* MgTa$_2$O$_6$(100) deposited on SnO$_2$(100), coincidence cell 4: ML-r2SCAN+rVV10 interface dipole -0.1 eV
* Zr$_3$Te(100) deposited on CaF$_2$(111): ML-r2SCAN+rVV10 interface dipole 1.2 eV
* Na$_2$S(111) deposited on hexagonal MoTe$_2$(0001), coincidence cell 2: ML-r2SCAN+rVV10 interface dipole -0.6 eV
* LaYO$_3$(001) deposited on Xe(110): ML-r2SCAN+rVV10 interface dipole 0.6 eV
* MgI$_2$(0001) deposited on Ba$_3$V$_2$O$_8$(01-12): ML-r2SCAN+rVV10 interface dipole 0.1 eV
* SrN$_6$(011) deposited on Sr$_4$As$_2$O(001): ML-r2SCAN+rVV10 interface dipole 0.4 eV
* PbF$_4$(001) deposited on tetragonal ZrO$_2$(001): ML-r2SCAN+rVV10 interface dipole 1.0 eV
* P21/m ZrSe3(101) on Cmc21 Bi2SiO5(100): ML-r2SCAN+rVV10 interface dipole 0.3 eV
* P-43m Cu3NbS4(100) on Fm-3m MgO(100): ML-r2SCAN+rVV10 interface dipole 0.3 eV
* BaAgSb(0001) deposited on La$_2$O$_2$S(0001), coincidence cell 3: ML-r2SCAN+rVV10 interface dipole -0.2 eV
* F-43m GaAs(110) on R-3m RbSmO2(0001): ML-r2SCAN+rVV10 interface dipole 2.3 eV
* Rb$_2$PtC$_2$(10-10) deposited on CoAl$_2$O$_4$(100): ML-r2SCAN+rVV10 interface dipole -3.6 eV